Surrogate-model predictions

* crystalline InGaZnO4, with Ga and Zn ordered in rows, Al on In's site next to Mg on Zn's site: ML-predicted HSE06 binding energy for E_F pinned at the valence band's top 0.01 eV
* 4H-SiC, Si at a C site paired with a C vacancy: ML-HSE06 (remark: shallow levels aren't counted) transition level for +2/+1 relative to the VBM 1.49 eV
* zinc-blende GaSb, Zr_Ga-F_i pair: ML-estimated HSE06 fixed-charge binding energy for Zr_Ga(+1) + F_i(-1) → Zr_Ga–F_i(0) 0.56 eV
* Al2O3 in C2/m, interstitially diffusing Co carrying total charge +2, θ-phase: surrogate r2SCAN migration barrier 0.43 eV
* polar orthorhombic hafnia, interstitial vanadium diffusion, charge state 0: ML-predicted r2SCAN meta-GGA migration barrier 2.24 eV
* TiO2, Pt(i) in the +4 charge state, rutile: ML-r2SCAN rate-limiting migration barrier 1.67 eV
* 2H-AlN, tungsten at an aluminum site beside tin in place of one aluminum atom: ML-HSE06 binding energy for E_F pinned at mid-gap -0.39 eV
* cubic BN, diffusing Br interstitials in the +1 charge state: ML-r2SCAN migration energy 2.75 eV
* bixbyite In2O3, Fe_In-O_i complex: estimated HSE06 binding energy, neutral complex from neutral partners 0.39 eV
* silicon, Pd_Si-Cu_i complex: surrogate HSE06 (remark: shallow levels aren't counted) thermodynamic charge transition level (0/-1) from the valence band 0.85 eV
* ZrO2 in P21/c, vacancy-mediated Se diffusion, monoclinic, on O's site, paired with a vacancy of O, charge +2: estimated HSE06 migration enthalpy 2.5 eV
* wurtzite GaN, nearest-neighbour configuration of a vacancy on the N sublattice and Ag occupying one Ga site: ML-estimated HSE06 (remark: shallow levels aren't counted) transition level above valence band (+2/+1) 0.09 eV
* fluorite CaF2, S atom occupying a F site next to a Ni interstitial: ML-estimated HSE06 (remark: shallow levels aren't counted) E_C − ε(+1/0) 4.93 eV
* B1 MgO, Na occupying one Mg site in the first coordination shell of C at an interstitial site: ML-predicted HSE06 binding energy with the Fermi level at the valence band's top 1.97 eV
* β-Ga2O3, Mo at a site normally held by Ga with the Ga_i defect as its nearest neighbour: ML-HSE06 binding energy when E_F lies at the conduction band's bottom 0.8 eV
* HfZrO4 in Pc, Br_O-Ta_Hf pair, an ordered alloy: ML-predicted HSE06 (remark: shallow levels aren't counted) (+2/+1) level measured from the valence band maximum 4.33 eV
* zinc-blende SiGe in F-43m, Al on Si's site next to interstitial O, an ordered alloy: ML-HSE06 binding energy with pair and constituents neutral 0.17 eV
* α-quartz SiO2 in P3221, F on O's site next to P on O's site: ML-HSE06 binding energy (Fermi level at the valence band's top) -1.2 eV